Approximate values from a learned model for materials that may not exist (not calculations)

Within ML-HSE06, a Si dopant on a La site in rhombohedral La6MoO12 (space group R-3) (remark: further charges may be stable) is found to have a transition level above valence band (+1/0) of 2.8 eV.

A Sn dopant on a Mg site in monoclinic MgCd2O3 (space group Cc) was studied in ML-HSE06 (remark: further charges may be stable), where its transition level above valence band (+1/0) equals 2.1 eV.

A N dopant on a S site in cubic magnesium sulfide (space group Fm-3m) was studied in ML-r2SCAN with HSE06 band edges (remark: further charges may be stable), where its transition level above valence band (+1/0) equals 0.6 eV.

Within ML-r2SCAN with HSE06 band edges, a Pr interstitial in monoclinic La3PrGeAs2O11 (space group P21) (remark: further charges may be stable; 4f levels left out) is found to have a transition level above valence band (+1/0) of 3.1 eV.

Within ML-DD-RSH-CAM, Li on Cd's site in Cu2CdSiTeS3 (space group P-1) (remark: further charges may be stable) is found to have a transition level above valence band (+1/0) of 0.0 eV.

F on N's site in InGaN2 (space group R3m) was studied in ML-HSE06 (remark: further charges may be stable), where its transition level above valence band (+1/0) equals 1.2 eV.

Within ML-r2SCAN with HSE06 band edges, interstitial H in tetragonal strontium magnesium molybdate (space group I4/m) (remark: further charges may be stable) is found to have a transition level above valence band (+1/0) of 3.1 eV.

S on Ge's site in Al2GeS4 (space group P-3m1) was studied in ML-HSE06 (remark: further charges may be stable), where its transition level above valence band (+1/0) equals 0.2 eV.